Surrogate-model predictions

As on N's site next to interstitial vanadium (V, which isn't a vacancy) in wurtzite AlN [P63mc] was studied in ML-predicted HSE (remark: shallow levels aren't counted), where its transition level below conduction band (+3/+2) equals 3.89 eV.

Within estimated HSE, N on O's site next to interstitial N in monoclinic HfO2 [P21/c] (remark: shallow levels aren't counted) is found to have a transition level below conduction band (0/-2) of 2.34 eV.